Approximate values from a learned model for materials that may not exist (not calculations):

Within ML-HSE, Se on Al's site in Zn3Al2Se6 [R3] (remark: further charges may be stable) is found to have a (-/0) charge transition level below the CBM of 1.63 eV. Within ML-r2SCAN+rVV10, In2O3-GeO2-SnO2 glass (molar ratio 66.7:23.3:10) (remark: a learned potential made the glass) is found to have a mean cation coordination number of 5.54. KNaGa2H8 [#44] was studied in ML-r2SCAN shifted to the HSE06 gap, where its refractive-index anisotropy at 589 nm equals 0.0133. RaHfF6 [#166] was studied in ML-HSE, where its estimated minimum direct band gap equals 9.18 eV. Se62As25Ge13 glass was studied in ML-r2SCAN+rVV10 (remark: a learned potential made the glass), where its mean number of nearest neighbours equals 2.5. Within ML-r²SCAN, ZrNi4P2 [#136] is found to have a solar absorptance of an opaque sample of 43.6 %. Within ML-HSE06+D3, RaO [Cmcm] is found to have a V/N of 22.2 Å³ per atom. Within ML-r2SCAN+rVV10 and r2SCAN, GeMo3Se8 [#187] is found to have a largest squared electromechanical coupling factor for thickness-shear vibration of 0.2 %. Within ML-r2SCAN+rVV10 shifted to the HSE06 gap, La3CeI9Cl4 [#12] is found to have a V_d of 7.2. Within ML-r²SCAN, LiTaFeH6 [F-43m] is found to have a maximum magnetic moment on an individual atom of 0.96 Bohr magnetons. Hf4Co3GeB9 [#8] was studied in ML-r²SCAN, where its V/N equals 10.05 Å³ per atom. CoRhCuGe [F-43m] was studied in ML-r²SCAN, where its reflectance at 450 nm equals 47.7 %.